Estimates for ideal, clean interfaces

PtS(101) covered by ThCl₄(101)
functional: ML-predicted r2SCAN+rVV10
separation work: 0.6 J m-2

Pm-3m Ti3InN(100) on F-43m DyNiSb(100)
functional: ML-predicted r2SCAN+rVV10
remark: this method failed a lab check: work of separation
separation work: 2.6 J m-2

P63/mmc Cd(10-11) on Im-3m Ta(110)
functional: ML-predicted r2SCAN+rVV10
separation work: 2.8 J m-2

Pnma CaZrO3(010) on F-43m ZnS(110)
functional: ML-predicted r2SCAN+rVV10
separation work: 1.1 J m-2

Zr(0001) covered by TiAl₃(101)
functional: ML-predicted r2SCAN+rVV10
separation work: 3.3 J m-2

MnIr(101) covered by BaMoO₃(100)
functional: ML-predicted r2SCAN+rVV10
separation work: 2.7 J m-2

Ti(0001) covered by InTe(100)
functional: ML-predicted r2SCAN+rVV10
separation work: 2.3 J m-2

LaH₂(111) covered by CoGe(110)
functional: ML-predicted r2SCAN+rVV10
separation work: 2.2 J m-2

Rb₂Se(110) covered by Y₂C₃(100)
functional: ML-predicted r2SCAN+rVV10
remark: this method failed a lab check: work of separation
separation work: 0.7 J m-2

Sb₂Se₃(101) covered by K₂PtS₂(001)
functional: ML-predicted r2SCAN+rVV10
separation work: 0.3 J m-2

Pm-3m YMg(100) on P-3m1 Er2O2Se(01-11)
functional: ML-predicted r2SCAN+rVV10
remark: this method failed a lab check: work of separation
separation work: 1.8 J m-2

WC(101̄1) covered by Pd₄S(110)
functional: ML-predicted r2SCAN+rVV10
separation work: 4.3 J m-2

La₂TiO₅(100) covered by MgSe(100)
functional: ML-predicted r2SCAN+rVV10
separation work: 1.4 J m-2

P63/mmc PtSn(10-10) on P21/m ZrTe3(001)
functional: ML-predicted r2SCAN+rVV10
separation work: 0.6 J m-2

hexagonal MoTe₂(0001) covered by ScVO₄(100)
functional: ML-predicted r2SCAN+rVV10
separation work: 0.4 J m-2

Pm-3m TiTc(100) on F-43m ZnSe(100)
functional: ML-predicted r2SCAN+rVV10
remark: this method failed a lab check: work of separation
separation work: 2.1 J m-2

C2/m Ni3Sn4(001) on Fm-3m GdSb(100)
functional: ML-predicted r2SCAN+rVV10
separation work: 1.5 J m-2

Fd-3m LuRh2(100) on Pbam Ru5Si3(010)
functional: ML-predicted r2SCAN+rVV10
separation work: 4.4 J m-2

P-3m1 AgScSe2(10-14) on I4/mmm BaO2(001)
functional: ML-predicted r2SCAN+rVV10
separation work: 0.6 J m-2

Sr(001) on TaN-ended TaN(10−11) (tungsten carbide structure)
functional: ML-predicted r2SCAN+rVV10
remark: this method has passed no lab check, and failed one on pairs that react
ideal work of separation (W_sep): 2 J m-2

monoclinic Al₂O₃(100) covered by hexagonal YSi₂(101̄0)
functional: ML-predicted r2SCAN+rVV10
remark: this method failed a lab check: work of separation
separation work: 0.4 J m-2

Cu₃Al(100) covered by NdZn(100)
functional: ML-predicted r2SCAN+rVV10
separation work: 2.4 J m-2

Fd-3m TiW(110) [bcc (110)] on F-43m ThNiSn(110)
functional: ML-predicted r2SCAN+rVV10
remark: this method failed a lab check: work of separation
separation work: 3.5 J m-2

Sr₂NI(0001) covered by Co₂MnAl(111)
functional: ML-predicted r2SCAN+rVV10
remark: this method failed a lab check: work of separation
separation work: 0.6 J m-2

CoGa₃(111) covered by LaMg₃(111)
functional: ML-predicted r2SCAN+rVV10
separation work: 2.6 J m-2

CoF₂(100) covered by WB(001)
functional: ML-predicted r2SCAN+rVV10
remark: this method failed a lab check: work of separation
separation work: 1.3 J m-2

Pd₃B(001) covered by Ir₂Si(010)
functional: ML-predicted r2SCAN+rVV10
separation work: 3.8 J m-2

Ba₂NF(011̄2) covered by CuAu(110)
functional: ML-predicted r2SCAN+rVV10
remark: this method failed a lab check: work of separation
separation work: 0.8 J m-2

TiO₂(101) [I4₁/amd] covered by trigonal La₂O₃(0001)
functional: ML-predicted r2SCAN+rVV10
separation work: 1.5 J m-2

Ca₂AsI(101̄4) covered by BaAl₂Te₄(100)
functional: ML-predicted r2SCAN+rVV10
separation work: 0.3 J m-2

Hf₃Si₂(110) covered by NiAs(101̄0)
functional: ML-predicted r2SCAN+rVV10
separation work: 4.2 J m-2

KTaO₃(110) covered by SrTiN₂(001)
functional: ML-predicted r2SCAN+rVV10
separation work: 0.9 J m-2